These calculated values have been blurred a little, so none is exact.

We consider an Al0.5625Ga0.4375As0.8125P0.1875/GaAs heterostructure on GaAs(001), for which the approximate HSE06 with spin–orbit coupling hole barrier from the first layer into the second is -0.44 eV.
Density functional theory with approximate HSE06 with spin–orbit coupling puts the hole barrier from the first layer into the second for a SiGe (75% Ge)/SiGe (50% Ge) heterostructure on Si0.5Ge0.5(110) at about 0.0 eV.
In this work, the hole barrier from the first layer into the second for an In0.5625Ga0.4375As0.125P0.875/Al0.75Ga0.25As0.6875P0.3125 heterostructure on GaAs(110) at the approximate HSE06 with spin–orbit coupling level is 0.32 eV.
Checked the approximate HSE06 with spin–orbit coupling hole barrier from the first layer into the second for Al0.6875Ga0.3125As/In0.125Al0.875P on GaAs(001) and got about 0.45 eV.
In the case of an AlGaAs (37.5% Al)/AlGaAs (25% Al) heterostructure on GaAs(110), the hole barrier from the first layer into the second from approximate HSE06 with spin–orbit coupling is about -0.2 eV.
